{"formula": "TiSr2O4", "sg": "I4/mmm, no. 139", "case": "substitutional germanium impurity at the titanium site (Ge_Ti)", "xc": "ML-r²SCAN with HSE06 band edges", "remark": "further charges may be stable", "trap level E_t − E_v (+/0) [eV]": 0.4}
{"formula": "V2O5", "sg": "Pmmn, no. 59", "case": "substitutional fluorine impurity at the oxygen site (F_O)", "xc": "ML-HSE06", "remark": "further charges may be stable", "trap level E_t − E_v (+/0) [eV]": 2.3}
{"formula": "Ga2TeS2", "sg": "I4_1md, no. 109", "case": "sulfur vacancy defect (v_S)", "xc": "ML-DD-RSH-CAM", "remark": "further charges may be stable", "trap level E_t − E_v (+/0) [eV]": 1.0}
{"formula": "Li8N2S", "sg": "I4_1md, no. 109", "case": "sulfur-on-nitrogen antisite defect (S_N)", "xc": "ML-HSE06", "remark": "further charges may be stable", "trap level E_t − E_v (+/0) [eV]": 3.1}
{"formula": "CdGeAs2", "sg": "I-42d, no. 122", "case": "substitutional antimony impurity at the germanium site (Sb_Ge)", "xc": "ML-DD-RSH-CAM", "remark": "further charges may be stable", "trap level E_t − E_v (+/0) [eV]": 0.6}
{"formula": "Y4C7", "sg": "P2_1/c, no. 14", "case": "substitutional nitrogen impurity at the carbon site (N_C)", "xc": "ML-HSE06", "remark": "further charges may be stable", "trap level E_t − E_v (+/0) [eV]": 0.8}
{"formula": "HgCs2Ge", "sg": "Ibam, no. 72", "case": "cesium-on-germanium antisite defect (Cs_Ge)", "xc": "ML-HSE06", "remark": "further charges may be stable", "trap level E_t − E_v (+/0) [eV]": 0.5}
{"formula": "SnMgCs2Te4", "sg": "I-42m, no. 121", "case": "tellurium-on-cesium antisite defect (Te_Cs)", "xc": "ML-r²SCAN+rVV10 with HSE06 band edges", "remark": "further charges may be stable", "trap level E_t − E_v (+/0) [eV]": 0.9}
{"formula": "NaOH", "sg": "Pbcm, no. 57", "case": "interstitial hydrogen (H_i)", "xc": "ML-r²SCAN with HSE06 band edges", "remark": "further charges may be stable", "trap level E_t − E_v (+/0) [eV]": 4.1}
{"formula": "SnZnAg2Te4", "sg": "I-4, no. 82", "case": "substitutional indium impurity at the zinc site (In_Zn)", "xc": "ML-DD-RSH-CAM", "remark": "further charges may be stable", "trap level E_t − E_v (+/0) [eV]": 1.0}
{"formula": "Ca2SrSe3", "sg": "P-3m1, no. 164", "case": "substitutional fluorine impurity at the selenium site (F_Se)", "xc": "ML-r²SCAN+rVV10 with HSE06 band edges", "remark": "further charges may be stable", "trap level E_t − E_v (+/0) [eV]": 2.9}
{"formula": "Cd2HgSe2S", "sg": "Cmc2_1, no. 36", "case": "substitutional bromine impurity at the selenium site (Br_Se)", "xc": "ML-HSE06", "remark": "further charges may be stable", "trap level E_t − E_v (+/0) [eV]": 1.2}
{"formula": "Mo2ZnO7", "sg": "P2_1, no. 4", "case": "substitutional bromine impurity at the oxygen site (Br_O)", "xc": "ML-HSE06", "remark": "further charges may be stable", "trap level E_t − E_v (+/0) [eV]": 3.4}
{"formula": "TiCa4As4", "sg": "P-1, no. 2", "case": "arsenic vacancy defect (v_As)", "xc": "ML-HSE06", "remark": "further charges may be stable", "trap level E_t − E_v (+/0) [eV]": 1.4}
{"formula": "Ir2SrSb2O7", "sg": "P2/c, no. 13", "case": "oxygen vacancy defect (v_O)", "xc": "ML-r²SCAN with HSE06 band edges", "remark": "further charges may be stable", "trap level E_t − E_v (+/0) [eV]": 0.4}
{"formula": "Ga2Mg3P4", "sg": "C2/c, no. 15", "case": "gallium-on-phosphorus antisite defect (Ga_P)", "xc": "ML-r²SCAN with HSE06 band edges", "remark": "further charges may be stable", "trap level E_t − E_v (+/0) [eV]": 0.4}